Approximate values from a learned model (not simulated directly)

[ML-r²SCAN shifted to the HSE06 gap] Li2Ca2Si2O7 [P6122]: maximum theoretical PV efficiency for a 0.5-micrometer-thick absorber (direct absorption only) = 0 %
[ML-r²SCAN+rVV10 shifted to the HSE06 gap] CsI₄InZn [P2₁/m]: maximum theoretical PV efficiency for a 0.5-micrometer-thick absorber (direct absorption only) = 1 %
[ML-r²SCAN+rVV10 shifted to the HSE06 gap] As₃CsSn₃ [Pnma]: maximum theoretical PV efficiency for a 0.5-micrometer-thick absorber (direct absorption only) = 24 %
[ML-r²SCAN+rVV10 shifted to the HSE06 gap] Hf(BH4)2F2 [I-4]: maximum theoretical PV efficiency for a 0.5-micrometer-thick absorber (direct absorption only) = 0 %
[ML-r²SCAN+rVV10 shifted to the HSE06 gap] Ce₃Rb₅S₄Se₂Te₃ [P-1]: maximum theoretical PV efficiency for a 0.5-micrometer-thick absorber (direct absorption only) = 26 %
[ML-r²SCAN+rVV10 shifted to the HSE06 gap] Br₆PbRbSb [P-31c]: maximum theoretical PV efficiency for a 0.5-micrometer-thick absorber (direct absorption only) = 1 %
[ML-r²SCAN shifted to the HSE06 gap] CsYHgF6 [P21/m]: maximum theoretical PV efficiency for a 0.5-micrometer-thick absorber (direct absorption only) = 0 %
[ML-r²SCAN shifted to the HSE06 gap] HfPt₄Sb₄Ti₂ [I-42m]: maximum theoretical PV efficiency for a 0.5-micrometer-thick absorber (direct absorption only) = 17 %
[ML-r²SCAN shifted to the HSE06 gap] Cl₁₈PbRb₂Ta₆ [R-3]: maximum theoretical PV efficiency for a 0.5-micrometer-thick absorber (direct absorption only) = 17 %
[ML-r²SCAN shifted to the HSE06 gap] titanium(IV) pyrophosphate [P2₁]: maximum theoretical PV efficiency for a 0.5-micrometer-thick absorber (direct absorption only) = 0 %
[ML-r²SCAN+rVV10 shifted to the HSE06 gap] ISb₅Sr₈ [I-4]: maximum theoretical PV efficiency for a 0.5-micrometer-thick absorber (direct absorption only) = 24 %
[ML-r²SCAN shifted to the HSE06 gap] H₃La₂Sb [C2/m]: maximum theoretical PV efficiency for a 0.5-micrometer-thick absorber (direct absorption only) = 24 %